Calculated results with some random noise added

- low quartz (silicon dioxide), (Cu_i–Ge_Si) defect complex: approximate HSE06 (remark: the host may rearrange around Ge_Si–Cu_i(-1); the host may rearrange around Cu_i(-1)) binding energy (positive if they attract) (Ge_Si(0) + Cu_i(-1) → Ge_Si–Cu_i(-1)) 1.94 eV
- 4H-silicon carbide (P6_3mc, #186), (N_C–C_Si) defect complex: approximate HSE06 binding energy (positive if they attract) (Fermi level at mid-gap) -0.17 eV
- 2H-aluminum nitride, (Si_Al–Hf_Al) defect complex: approximate HSE06 transition level above valence band (+1/0) 4.9 eV
- polar orthorhombic hafnia (Pca2_1, #29), (Ta_Hf–C_O) defect complex: approximate HSE06 (remark: some electrons of C_O–Ta_Hf(-5) may be the host's own; C_O–Ta_Hf(-5) may not be converged; some electrons of C_O–Ta_Hf(-7) may be the host's own; C_O–Ta_Hf(-7) may not be converged) transition level above valence band (-5/-7) 5.68 eV
- alpha-aluminum oxide (R-3c, #167), (H_i–La_Al) defect complex: approximate HSE06 binding energy (positive if they attract) (La_Al(0) + H_i(+1) → La_Al–H_i(+1)) 0.63 eV
- wurtzite gallium(III) nitride, (Si_Ga–Mn_Ga) defect complex: approximate HSE06 transition level above valence band (+2/+1) 0.41 eV
- diamond cubic silicon (Fd-3m, #227), Co_i: approximate HSE06 transition level above valence band (+1/0) 1.3 eV
- zinc-blende boron nitride, (Be_B–Be_B) defect complex: approximate HSE06 binding energy (positive if they attract) (Fermi level at the conduction band's bottom) -0.77 eV